Approximate values from a learned model for materials that may not exist.

Formula, Symmetry, Theory, Zero point energy [meV/atom]
Zr(C2O4)(OH)2, C2/c, ML-r2SCAN, 146